{"formula": "PdF4(010) (Fdd2) deposited on InGaN2(110) (Pmc21) [wurtzite (10-10)]", "xc": "ML-r²SCAN+rVV10", "interface dipole [eV]": 4.08}